Estimated by a model fitted to DFT

Crystal & Theory & Remark & Work of separation per unit area [J/m^2] \\
\hline
Sb (0001) deposited on SrAgP (0001) & ML-r2SCAN+rVV10 & this method failed a lab check: work of separation & 0.8 \\
Fe$_2$B (101) deposited on Ta$_2$AlC (0001) & ML-r2SCAN+rVV10 & - & 5.1 \\